These calculated values have been blurred a little, so none is exact

| compound | space group | case | theory | result |
|---|---|---|---|---|
| crystalline InGaZnO4, with Ga and Zn ordered in rows | - | substitutional Zn on the Ga site and a single Sn atom replacing In on neighbouring sites | approximate HSE06 | binding energy evaluated at mid-gap 0.44 eV |
| monoclinic HfO2 | P21/c | La on Hf's site next to Zr on Hf's site | approximate HSE06 | binding energy (attraction positive) for La_Hf(0) + Zr_Hf(0) → La_Hf–Zr_Hf(0) -0.01 eV |
| diamond cubic Si | Fd-3m | C replacing a Si atom paired with substitutional In on the Si sublattice | approximate HSE06 | fixed-charge binding energy (q = 0) 0.6 eV |
| Al2O3 | C2/m | Li migration by the interstitial mechanism, θ-phase, charge +1 | approximate r2SCAN | energy barrier for diffusion (excluding formation) (along [0 1 0]) 0.45 eV |